{"formula": "TiS2/GaTe monolayer contact", "xc": "ML-r2SCAN+rVV10", "unrelaxed separation energy per unit area [J/m²]": 0.2}
{"formula": "Co2Te3As4O2", "sg": "C2221", "xc": "ML-r²SCAN", "hole mass [mₑ]": 0.8}
{"formula": "Hg0.0625Cd0.9375S/Cd0.125Mg0.875Se on GaAs(001)", "xc": "ML-HSE06 + spin-orbit coupling", "remark": "this method failed a lab check", "valence band step from Cd0.125Mg0.875Se to Hg0.0625Cd0.9375S [eV]": 0.1}
{"formula": "AgMnOS", "sg": "#129", "xc": "ML-r²SCAN", "bulk elastic modulus [GPa]": 75}
{"formula": "AlAs/In0.125Al0.625Ga0.25As (substrate: GaSb(001))", "xc": "ML-HSE06 + spin-orbit coupling", "remark": "this method failed a lab check", "conduction band step from AlAs to In0.125Al0.625Ga0.25As [eV]": 0.0}
{"formula": "cubic zinc fluorozirconate", "xc": "ML-r²SCAN", "static relative permittivity": 7}
{"formula": "(011) Dy2Ge4Mn3 surface", "sg": "#62", "xc": "ML-r²SCAN", "surface energy per unit area [J/m²]": 1.3}
{"formula": "amorphous SiO2/HfO2 gate stack with 3.6×10¹⁴ cations/cm² in its MoO_x dipole layer", "xc": "ML-r²SCAN", "remark": "a learned potential made the glass; this method failed a lab check; the HfO2 is largely crystalline", "Vt shift [V]": -0.25}